Task: estimate the ML-r2SCAN meta-GGA result for neutral v_As in Li3As4O12 (space group C2/m) (As-rich conditions).
Answer: formation energy E_f 7.79 eV